{"formula": "cobalt-iron-boron amorphous alloy (66 at.% Co, 14 at.% Fe and 20 at.% B)", "xc": "ML-r²SCAN", "remark": "a learned potential made the glass; the modulus is about 15% above a fully relaxed glass's", "Young's modulus of elasticity [GPa]": 179}